At the ML-r²SCAN level, RuPdZn6 (space group Fm-3m, no. 225) shows an atomization energy per atom of 2.60 eV atom⁻¹.
At the ML-r2SCAN+rVV10 level, Fr2CsKZn3I10 (space group P-1) shows an atomization energy per atom of 2.52 eV atom⁻¹.
At the ML-r2SCAN+rVV10 level, NaMoTeS (space group P-1, no. 2) shows an atomization energy per atom of 3.99 eV atom⁻¹.
At the ML-r²SCAN level, Mn5Al12 (space group Amm2, no. 38) shows an atomization energy per atom of 3.69 eV atom⁻¹.
According to ML-r²SCAN, CaNiAlSi2 (space group R-3m, no. 166) has an atomization energy per atom of 4.43 eV atom⁻¹.
At the ML-r²SCAN level, Ta6ReFe17Ga8 (space group I4mm, no. 107) shows an atomization energy per atom of 5.03 eV atom⁻¹.
According to ML-r2SCAN+rVV10, Sr7CaAl8Ga8 (space group P21212) has an atomization energy per atom of 3.33 eV atom⁻¹.
According to ML-r²SCAN, Fe3Ni9As8 (space group Cm) has an atomization energy per atom of 4.12 eV atom⁻¹.
At the ML-r²SCAN level, BaHIn2Ga2 (space group P-3m1) shows an atomization energy per atom of 2.80 eV atom⁻¹.
According to ML-r2SCAN+rVV10, Rb3NaMo6Se2O24 (space group P21, no. 4) has an atomization energy per atom of 5.16 eV atom⁻¹.
At the ML-r²SCAN level, ZnNaF6 (space group P21/c, no. 14) shows an atomization energy per atom of 2.62 eV atom⁻¹.
At the ML-r²SCAN level, SrCo2Si (space group Cmcm, no. 63) shows an atomization energy per atom of 4.24 eV atom⁻¹.
According to ML-r²SCAN, LaBi7SO11 (space group Cmc21) has an atomization energy per atom of 4.23 eV atom⁻¹.
At the ML-r²SCAN level, ScInAl2O6 (space group P2/m, no. 10) shows an atomization energy per atom of 6.10 eV atom⁻¹.
According to ML-r2SCAN+rVV10, CsAlAc2Sb2Te2 (space group R-3m, no. 166) has an atomization energy per atom of 4.13 eV atom⁻¹.
According to ML-r²SCAN, Y5PtMg2 (space group Pbam, no. 55) has an atomization energy per atom of 4.10 eV atom⁻¹.
At the ML-r²SCAN level, Cu2PoTe3 (space group C2/m, no. 12) shows an atomization energy per atom of 2.80 eV atom⁻¹.
According to ML-r2SCAN+rVV10, CuGa2GeTe6 (space group P3, no. 143) has an atomization energy per atom of 3.13 eV atom⁻¹.
At the ML-r²SCAN level, Mn5Nb6Co6Cu3 (space group Cmmm, no. 65) shows an atomization energy per atom of 4.81 eV atom⁻¹.
According to ML-r2SCAN+rVV10, CsKRb4SbAs (space group P-1) has an atomization energy per atom of 1.86 eV atom⁻¹.
At the ML-r2SCAN+rVV10 level, Sr3BiTe4 (space group I4/mmm, no. 139) shows an atomization energy per atom of 3.83 eV atom⁻¹.
At the ML-r²SCAN level, Y2In3Ge4 (space group Pnma, no. 62) shows an atomization energy per atom of 3.88 eV atom⁻¹.
At the ML-r2SCAN+rVV10 level, Rb3KCaCl6 (space group R-3c, no. 167) shows an atomization energy per atom of 3.67 eV atom⁻¹.
At the ML-r²SCAN level, K2ReF7 (space group C2/c) shows an atomization energy per atom of 4.33 eV atom⁻¹.